# Values estimated by a neural network for possibly hypothetical materials

[ML-r²SCAN with HSE06's shift] amorphous Si0.47Y0.38Ge0.15O1.228N0.388 (remark: a learned potential made the glass; this method failed a lab check): estimated Tauc band gap = 4.71 eV
[ML-r²SCAN+rVV10 with HSE06 band edges] P4mm BaTiO3(100) on I-42d SiO2(001): valence band discontinuity ΔE_v (positive if higher in BaTiO3) = 2.21 eV
[ML-r2SCAN] orthorhombic SiC9 (space group No. 58), neutral point defect V_{C}, C-rich: ΔE_f = 3.32 eV
[ML-r²SCANh] monoclinic SnTiO4 (space group No. 13): ε_∞ = 4.90
[ML-r²SCAN+D4] trigonal RuBr2(0001) (space group No. 164): IP = 4.94 eV
[ML-r2SCAN] trigonal NaInTe2O6 (space group No. 156), at a temperature of 300 K: monoisotopic lattice thermal conductivity = 1.64 W/(m K)
[ML-r2SCAN] tetragonal ZnSiP2 (space group No. 122), Si/Zn site exchange, charge: 0: site-exchange energy for two neighboring atoms = 1.24 eV
[ML-HSE06 + spin-orbit coupling] In0.25Ga0.75As/In0.25Al0.75As0.4375Sb0.5625 on InP(001) (remark: this method failed a lab check): conduction band discontinuity ΔE_c (positive if higher in In0.25Al0.75As0.4375Sb0.5625) = 0.90 eV
[ML-r²SCAN+rVV10] ML α-In2Se3 (octahedral In down)/Mo(111): unrelaxed interfacial cleavage energy = 4.28 J/m2
[ML-r²SCAN+rVV10 with HSE06 band edges] ML Bi2Te3/Td-MoTe2 (remark: this method failed a lab check): Schottky barrier height for electrons = -0.20 eV
[ML-r2SCAN] amorphous Ni71Si29 (remark: a learned potential made the glass): formation energy per atom (E_form) = -0.37 eV per atom
[ML-r2SCAN] amorphous Co64B20Fe16 (remark: a learned potential made the glass): ρ = 8.17 g/cm3
[ML-r2SCAN] tetragonal Np2Ca6Ba3TeO3(102) (space group No. 129): WF = 2.50 eV
[ML-r2SCAN] hexagonal Mo3N2H (space group No. 194), neutral point defect V_{N}, N-rich: ΔE_f = 1.48 eV
[ML-r²SCAN+U] monoclinic V2Ti3Ni3Li4O16 (space group No. 12): B_0 = 122 GPa
[ML-HSE06] monoclinic GaIn3SiS6(100) (space group No. 6), from the bulk band edges: IP = 5.82 eV
[ML-r2SCAN] rhombohedral PbCa3C4O12 (space group No. 155): CBM effective mass = 2.55 m_e
[ML-r2SCAN] monoclinic TiMnLi4O6 (space group No. 5): CBM effective mass = 4.3 m_e
[ML-HSE06] amorphous 34.2Y2O3-48.3SiO2-17.4MgO (mol%) (remark: a learned potential made the glass): estimated E_gap (incl. tail states) = 5.49 eV
[ML-r²SCAN+rVV10] W(110) bonded to TiO2-terminated cubic perovskite-structured SrTiO3(001) (remark: this method failed a lab check): work of separation = 2.30 J/m2
[ML-r²SCAN+rVV10] cubic AlSc3C(111) (space group No. 221): surface energy per unit area = 2.33 J/m2
[ML-HSE06 + spin-orbit coupling] In0.125Ga0.875As/In0.3125Al0.6875As0.8125P0.1875 on GaAs(001) (remark: this method failed a lab check): valence band discontinuity ΔE_v (positive if higher in In0.125Ga0.875As) = 0.40 eV
[ML-PBEsol] monoclinic Nb2Se3 (space group No. 11): estimated electronic band gap = 0.00 eV
[ML-r2SCAN] Hf3Co2Zn (space group P4/mmm): plasma frequency = 3.08 eV
[ML-r²SCAN+rVV10 with HSE06 band edges] CuGaO2(01-12) with an Os(0001) overlayer (remark: this method failed a lab check): Schottky barrier height for electrons = 1.06 eV
[an ML model of a dielectric-dependent hybrid + spin-orbit coupling] junction between β-(Al0.75Ga0.25)2O3 and β-Al0.75In0.25GaO3 (substrate: β-Ga2O3(001)) (remark: this method failed a lab check): conduction band discontinuity ΔE_c (positive if higher in β-Al0.75In0.25GaO3) = -0.83 eV
[ML-r²SCAN+U] rhombohedral CrZnO2 (space group No. 166), neutral point defect V_{Cr}, Cr-rich: ΔE_f = 2.99 eV
[ML-r2SCAN] tetragonal BeCd4S5 (space group No. 82): shear modulus G = 23.0 GPa
[ML-r²SCAN, without spin-orbit coupling, over all directions] orthorhombic Ge7Be3Se10 (space group No. 59): CBM effective mass = 0.36 m_e
[ML-r2SCAN] amorphous Si69Y31 oxynitride with 40% N (remark: a learned potential made the glass): estimated E_gap (incl. tail states) = 3.52 eV
[ML-r²SCAN+rVV10] tetragonal LaOBr (space group No. 129), at a temperature of 300 K: monoisotopic lattice thermal conductivity = 5.9 W/(m K)
[ML-r²SCAN+rVV10] Cs2ZrCl6(110) with a HfB12(100) overlayer (remark: this method failed a lab check): work of separation = 0.36 J/m2